Formula  Space group  Method  Result
Pb7As2F20  P-3m1  ML-r2SCAN  electronic permittivity 3.13
SrYCuSe3  C2/m  ML-r2SCAN+rVV10 and PBEsol  electronic permittivity 8.1
Hg2Y(CO3)2I3  Pbcn  ML-HSE06  electronic permittivity 3.86
YHf5Ti10O29F  P1  ML-r2SCAN  electronic permittivity by r2SCAN 5.64
Ba4Zn6Sn5O15  P-1  ML-HSE06  electronic permittivity 4.29
CaNiCr2O8  R-3  ML-r2SCAN+U and HSE06  electronic permittivity 4.11
Sr3LaH9  P-3m1  ML-r2SCAN  electronic permittivity by r2SCAN 4.48
BaBi2B4O10  P21/c  ML-HSE06  electronic permittivity 3.69
CaNbF7  P21/m  ML-r2SCAN  electronic permittivity 2.54
Cs2SnP2  Ibam  ML-r2SCAN  electronic permittivity by r2SCAN 5.30
BaCr3Ag10SeF19  Cm  ML-HSE06  electronic permittivity 3.20
LaSc2N3  Pm  ML-HSE06  electronic permittivity 8.1
BaSrZr2S6  Pmc21  ML-r2SCAN  electronic permittivity by r2SCAN 8.0
K3Lu(AsO4)2  P-3m1  ML-r2SCAN  electronic permittivity by r2SCAN 2.80
LaBiO3  Pnma  ML-HSE06  electronic permittivity 4.81
YZrCl7  P21  ML-HSE06  electronic permittivity 3.07
LaSmTa2O8  P21  ML-r2SCAN  electronic permittivity 4.52
Li3V2Cu3Se3S2O3  P-1  ML-r2SCAN  electronic permittivity 7.06
La4Zn3Mo3N12  P-1  ML-HSE06  electronic permittivity 6.66
ZnBe7O8  I4/mmm  ML-r2SCAN  electronic permittivity 3.14
Ca6Ge2NF  Fm-3m  ML-r2SCAN  electronic permittivity 14.0
ScInAl2O6  P21/m  ML-r2SCAN  electronic permittivity 3.89
TiPo2O6  Aea2  ML-HSE06  electronic permittivity 5.57
CsRbUO4  I4mm  ML-r2SCAN  electronic permittivity 3.65